README: all listed values are machine-learned estimates of what the stated method would give and should not be cited as calculations or measurements. Some random noise has been added.

In the case of a vacancy decorated with two B and two As on adjacent substitutional sites in elemental silicon-I, the total complex binding energy (summed formation energies of the neutral constituents minus that of the neutral cluster) from ML-estimated HSE is 4.8 eV.
Estimated interface segregation energy (lowest-energy interface site minus semiconductor bulk site) for a single Bi atom replacing Si at the interface that Si (110) forms with Cd (remark: an idealized interface) (ML-estimated r²SCAN): -1.1 eV.
We report the ML-estimated r²SCAN interfacial segregation energy for Zn at an interstitial site at the interface of Si (111) with an overlayer of HfGe (FeB type) (remark: an idealized interface) as -1.7 eV.
What does ML-estimated HSE give for the total binding energy (energy released on assembling the neutral cluster from isolated neutral defects) of a dopant-vacancy complex of composition Sn2CV in Ge? 1.4 eV.
In this work, the binding energy (positive if they attract) (between neutral defects) for the Pt-vacancy pair (Ptᵢ–V_N) in h-BN (P6₃/mmc) at the ML-estimated HSE level is 6.00 eV.
